Machine-learning estimates, not calculations

estimated r2SCAN predicts that interstitial Ta with charge 0 in SiC [F-43m] (3C) has an activation energy for migration of 1.64 eV.